Neural-network predictions for real and hypothetical materials (not calculations)

Compound, Space group, Case, Method, E_f [eV]
La2O2S, R-3m, "neutral O vacancy, O-rich", ML-r²SCAN+rVV10, 6.64
Cu15NiGe7Se3O21, P-6m2, "neutral Cu vacancy (VCu), Cu-rich growth conditions", ML-DFT (r2SCAN), 0.02
Si20H24CuN18O8, P-1, "neutral O vacancy (VO), O-rich growth conditions", ML-r²SCAN+rVV10, 4.38
BaLa2HgS5, I4/mcm, "neutral Ba vacancy, Ba-rich", ML-DFT (r2SCAN), 7.12
Sr2CoInO5, Cmc21, "neutral Co vacancy (VCo), Co-rich growth conditions", ML-DFT (r2SCAN), 4.34
NiPt2, C2/m, "neutral Pt vacancy (VPt), Pt-rich growth conditions", ML-DFT (r2SCAN), 1.22
B7AsP6, R3m, "neutral As vacancy (VAs), As-rich growth conditions", ML-DFT (r2SCAN), 4.85
Na4Sc3InS8, R-3m, "neutral S vacancy (VS), S-rich growth conditions", ML-r²SCAN+rVV10, 3.16
SrAu3Sn2, C2/m, "neutral Au vacancy (VAu), Au-rich growth conditions", ML-DFT (r2SCAN), 0.52
PmDy2Pd, R-3, "neutral Dy vacancy (VDy), Dy-rich growth conditions", ML-DFT (r2SCAN), 1.99
NbS, P63/mmc, "neutral S vacancy (VS), S-rich growth conditions", ML-DFT (r2SCAN), 3.19
CaY3CuAu3Si4, C2/m, "neutral Cu vacancy, Cu-rich", ML-DFT (r2SCAN), 1.47
Eu3GdPt2O8, I4/mmm, "neutral O vacancy, O-rich", ML-DFT (r2SCAN), 2.35
Mg3ZnCuSiAgTe7, P41, "neutral Cu vacancy (VCu), Cu-rich growth conditions", ML-r²SCAN+rVV10, 0.38
Bi16HfSn15O56, R-3, "neutral O vacancy, O-rich", ML-DFT (r2SCAN), 3.45
MgNi3O6, R3, "neutral O vacancy (VO), O-rich growth conditions", ML-DFT (r2SCAN), 1.99